Machine-learning estimates, not calculations

When the 1NN complex of the V_O defect with Mn at a site normally held by Hf in monoclinic HfO2 is calculated with estimated HSE06, the binding energy (positive if they attract) (Fermi level at mid-gap) is 1.85 eV.
We ran ML-HSE06 on the nearest-neighbour configuration of a single C atom replacing Cd and a single Fe atom replacing Cd in zinc-blende CdTe (F-43m) and found that its binding energy (attraction positive) for C_Cd(+2) + Fe_Cd(0) → C_Cd–Fe_Cd(+2) is 0.18 eV.
We ran ML-estimated HSE06 on a complex of O in place of one In atom and Y at a Zn site in InGaZnO4 (P2/m) (an ordered alloy) and found that its fixed-charge binding energy for O_In(+1) + Y_Zn(+1) → O_In–Y_Zn(+2) is 0.29 eV.
We ran surrogate HSE06 on P on the Al site paired with P at an O site in α-Al2O3 (R-3c) and found that its pair binding energy (P_Al(+2) + P_O(-1) → P_Al–P_O(+1)) is 3.09 eV.
When one Cl atom in place of a host N atom directly beside Ta occupying one B site in cubic BN is calculated with ML-estimated HSE06, the binding energy for Cl_N(+2) + Ta_B(+1) → Cl_N–Ta_B(+3) is -1.14 eV.
We ran ML-predicted HSE06 on the As_Hf-Be_i complex in HfZrO4 (Pc) (an ordered alloy) and found that its binding energy for all-neutral constituents is 2.42 eV.
We ran ML-estimated HSE06 on the Cl_C-V_C complex in cubic diamond (C) and found that its binding energy for E_F pinned at mid-gap is 8.63 eV.
We ran surrogate hybrid DFT (HSE06) on Ca at the Si position neighboring vanadium at the Si position in 4H-SiC and found that its pairing energy (positive = bound) for Ca(Si)′′ + vanadium(Si)× → (Ca(Si)–vanadium(Si))′′ is 0.38 eV.
When a nearest-neighbor pair of an oxygen atom at an interstitial site and interstitial fluorine in α-quartz SiO2 is calculated with ML-estimated HSE06, the neutral binding energy is 1.91 eV.
We ran ML-estimated HSE06 on P on N's site next to Y on Ga's site in alpha-GaN and found that its Fermi-level-dependent binding energy at the valence band's top is 0.24 eV.
When Ge substituting for Si paired with a vacancy on the Si site in c-Si is calculated with ML-predicted HSE06, the binding energy with pair and constituents neutral is 0.43 eV.
We ran ML-predicted HSE06 on the B_Si-I_O pair in Si2N2O (Cmc21) and found that its association energy for B_Si(-1) + I_O(+1) → B_Si–I_O(0) is 2.11 eV.
We ran ML-hybrid DFT (HSE06) on C on O's site next to interstitial vanadium (V, which isn't a vacancy) in wurtzite ZnO (P63mc) and found that its binding energy (positive if they attract) (C_O(0) + vanadium_i(+2) → C_O–vanadium_i(+2)) is 2.04 eV.
We ran ML-estimated HSE06 on B on Si's site next to Fe on Si's site in beta-Si3N4 and found that its binding energy for E_F pinned at the conduction band's bottom is -0.88 eV.
We ran ML-predicted HSE06 on the first-neighbour pair formed by the N_Ge substitutional defect and P substituting for Ge in diamond-cubic Ge and found that its binding energy when E_F lies at the valence band's top is 0.42 eV.
We ran ML-estimated HSE06 on Si replacing a Ti atom next to an extra, interstitial Cu atom in rutile TiO2 and found that its binding energy (positive if they attract) (Si_Ti(+1) + Cu_i(+2) → Si_Ti–Cu_i(+3)) is 0.39 eV.
When the 1NN complex of a single Te atom replacing O with an interstitial Cu atom in A-La2O3 is calculated with ML-predicted HSE06, the reaction energy gain for Te_O(+4) + Cu_i(+3) → Te_O–Cu_i(+7) is -0.67 eV.
We ran ML-estimated DFT-HSE06 on a manganese interstitial defect paired with a vanadium interstitial defect in α-quartz germanium dioxide (No. 152) and found that its pairing energy (positive = bound) for neutral pair from neutral constituents is 1.65 eV.
When a vanadium interstitial defect complexed with a Sr-on-In substitution in ZB InP is calculated with ML-estimated hybrid DFT (HSE06), the binding energy (neutral pair from neutral constituents, energy cost of separating the pair) is 1.9 eV.
We ran surrogate HSE06 on the 1NN complex of a vacancy on the Ga sublattice with Nb substituting for Ga in zinc-blende GaP and found that its neutral-state association energy is 1.91 eV.
When the nearest-neighbour configuration of one Li atom in an interstitial position and Sn on the Ga sublattice in zinc-blende GaAs is calculated with ML-predicted HSE06, the binding energy (positive if they attract) (Sn_Ga(+1) + Li_i(+1) → Sn_Ga–Li_i(+2)) is -0.32 eV.
We ran ML-HSE06 on the Mg_Al-Y_La complex in rhombohedral LaAlO3 and found that its binding energy in the neutral charge state is 0.14 eV.
When an interstitial C atom directly beside Ge substituting for Mg in MgO (Fm-3m) is calculated with estimated HSE06, the binding energy of the pair in charge state -1 is 1.92 eV.
When the Al_Ti substitutional defect paired with the Mn_Sr substitutional defect at nearest-neighbour distance in tetragonal SrTiO3 is calculated with surrogate HSE06, the charge-neutral pair binding energy is 0.88 eV.